compound & space group & case & theory & remark & result \\
\hline
NiAs/ZnO (10$\bar{1}$0) stack & - & - & ML-r2SCAN with HSE06 band edges & this method failed a lab check & electron barrier 0.17 eV \\
BaCa$_{2}$Ag$_{2}$ & Cmc2$_{1}$, no. 36 & - & ML-r²SCAN & - & estimated band gap 0.00 eV \\
CrAgIr6 & R3 & - & ML-r²SCAN & - & estimated band gap 0.00 eV \\
Al/GaAs (110) stack & - & - & ML-r²SCAN & - & interface energy 0.64 J/m² \\
Ag$_{2}$InGaS$_{4}$ & Pmn2$_{1}$, no. 31 & - & ML-r²SCAN & - & mean electron effective mass 0.175 m_e \\
EuSi2 on AlGaN2(000-1) & - & - & ML-r2SCAN with HSE06 band edges & this method failed a lab check & electron barrier 1.77 eV \\
CsNiP$_{3}$O$_{9}$ & R3, no. 146 & - & ML-r2SCAN+U & - & hole mass 16.2 m_e \\
NbS$_{3}$ & P$\bar{1}$, no. 2 & $\mathrm{Br_{S}}$ defect & ML-DD-RSH-CAM & further charges may be stable & transition level above valence band (+1/0) 0.39 eV \\
Se$_{2}$Cr$_{2}$C$_{3}$ & R$\bar{3}$m, no. 166 & - & ML-r2SCAN, quasi-harmonic to first order & - & mean linear thermal expansion at 300 K by r2SCAN 9.5 10⁻⁶/K \\
TiPoO$_{4}$ & I4$_{1}$/a, no. 88 & - & ML-r2SCANh & - & formation energy -2.20 eV/atom \\
YTi$_{2}$SbAsRhO$_{12}$ & P4$_{2}$nm, no. 102 & - & ML-r²SCAN & without LO-TO splitting & highest zone-center phonon frequency 812 cm-1 \\
CdHg$_{3}$Br$_{6}$Cl$_{2}$ & P6$_{3}$mc, no. 186 & - & ML-r2SCAN and r2SCAN+rVV10 & - & electronic permittivity 4.09 \\
Ca2Ti9B & P6/mmm & - & ML-r²SCAN & - & shear modulus 44.8 GPa \\
amorphous Hf45La41Nb14 oxide & - & - & ML-r²SCAN & a learned potential made the glass & static dielectric constant 22.2 \\
LaCuGe$_{2}$ & Cmcm, no. 63 & - & ML-r²SCAN & - & phonon-limited resistivity at 300 K 34.4 μΩ cm \\
VKrF$_{7}$ & I4/m, no. 87 & - & ML-r2SCAN+rVV10 & - & estimated band gap 2.74 eV \\
Si$_{0.25}$Ge$_{0.75}$/ZnS$_{0.6875}$Te$_{0.3125}$ on Ge(001) & - & - & ML-HSE06 with spin–orbit coupling & this method failed a lab check & hole barrier from the first layer into the second 0.94 eV \\
In0.125Ga0.875As/GaAs0.875P0.125 on InP(001) & - & - & ML-HSE06 with spin–orbit coupling & this method failed a lab check & electron barrier from the first layer into the second 0.17 eV \\
Mn$_{3}$PdPt$_{12}$ & P4/mmm, no. 123 & - & ML-r²SCAN & - & formation energy -0.40 eV/atom \\
α-In$_{2}$Se$_{3}$ monolayer (octahedral In down) in contact with As (01$\bar{1}$2) & - & - & ML-r2SCAN+rVV10 with HSE06 band edges & this method failed a lab check & electron barrier -0.33 eV \\
tungsten aluminum yttrium oxide glass (W$_{0.51}$Al$_{0.43}$Y$_{0.06}$O$_{2.265}$) & - & - & ML-r2SCAN with HSE06's shift & a learned potential made the glass; this method failed a lab check & estimated Tauc gap 4.33 eV \\
La$_{2}$ScAlO$_{6}$ & P2$_{1}$/c, no. 14 & $\mathrm{Mg_{Sc}}$ defect, in the growth limit that most favours this defect & ML-r2SCAN with HSE06 band edges & further charges may be stable & formation energy with Fermi level in mid gap -1.09 eV \\
BrNiTe$_{4}$ homobilayer & - & - & ML-r2SCAN+rVV10 & this method failed a lab check & work of separation 0.450 J/m² \\
tin magnesium zinc indium oxide glass (Sn$_{0.68}$Mg$_{0.11}$Zn$_{0.11}$In$_{0.1}$O$_{1.73}$) & - & - & ML-r²SCAN & a learned potential made the glass & static dielectric constant 14.5 \\
amorphous Se42Te58 & - & - & ML-r2SCAN+D3 & a learned potential made the glass & formation energy 0.09 eV/atom \\
CaB$_{2}$C$_{16}$ & Cm, no. 8 & - & ML-GGA-PBEsol & - & phonon-limited resistivity at 300 K 15.7 μΩ cm \\
TaNbO$_{5}$ & Aem2, no. 39 & - & ML-r²SCAN & without LO-TO splitting & highest zone-center phonon frequency 947 cm-1 \\
Pnma Ca$_{2}$SiO$_{4}$ (010) covered by I4/mmm Gd$_{2}$BiO$_{2}$ (101) & - & - & ML-r2SCAN+rVV10 & this method failed a lab check & work of separation 1.33 J/m² \\
Pb(111) on BeAl2O4(101) (olivine structure) & - & - & ML-r2SCAN+rVV10 & this method failed a lab check & work of separation 0.54 J/m² \\
β-In$_{0.25}$Ga$_{1.75}$O$_{3}$/β-AlIn$_{0.25}$Ga$_{0.75}$O$_{3}$ on β-Ga$_{2}$O$_{3}$(010) & - & - & an ML model of a dielectric-dependent hybrid with spin–orbit coupling & this method failed a lab check & electron barrier from the first layer into the second 0.86 eV \\
MnTeW$_{3}$Se$_{5}$ & P3m1, no. 156 & - & ML-HSE06 & - & estimated band gap 0.67 eV \\
K$_{2}$Pa$_{2}$PuSe$_{6}$ & Pmn2$_{1}$, no. 31 & - & ML-r2SCAN+rVV10, from the Fermi surface & - & mean plasma frequency 0.35 eV \\